Pt3Sn(111) in contact with Sc2O3(110) / ML-r2SCAN+rVV10 with HSE06 band edges / electron barrier: 2.87 eV
In(101) in contact with β-silicon nitride-structured Si3N4(0001) / ML-r2SCAN+rVV10 with HSE06 band edges / electron barrier: 3.68 eV
Ti(0001) in contact with KTaO3(110) / ML-r2SCAN+rVV10 with HSE06 band edges / electron barrier: -0.36 eV
Ca(111) in contact with Nb2O5(100) / ML-r2SCAN+rVV10 with HSE06 band edges / electron barrier: 0.30 eV
Co(0001) in contact with BeAl2O4(101) / ML-r2SCAN+rVV10 with HSE06 band edges / electron barrier: 4.60 eV
Pd(111) on GeO2(110) (rutile structure) / ML-r2SCAN+rVV10 with HSE06 band edges / electron barrier: 0.92 eV
CuZn(110) on LaPO4(010) (monazite structure) / ML-r2SCAN+rVV10 with HSE06 band edges / electron barrier: 3.58 eV
Re(0001) in contact with MoO3(100) / ML-r2SCAN+rVV10 with HSE06 band edges / electron barrier: 0.40 eV
Sb(0001) in contact with Hf-terminated SrHfO3(101) / ML-r2SCAN+rVV10 with HSE06 band edges / electron barrier: 3.44 eV
Cu3Au(111) in contact with β-silicon nitride-structured Si3N4(10−10) / ML-r2SCAN+rVV10 with HSE06 band edges / electron barrier: 3.79 eV
TiAl(101) on La2SiO5(100) (X1 oxyorthosilicate structure) / ML-r2SCAN+rVV10 with HSE06 band edges / electron barrier: 1.84 eV
Pt3Sn(111) on BaSO4(100) (baryte structure) / ML-r2SCAN+rVV10 with HSE06 band edges / electron barrier: 3.90 eV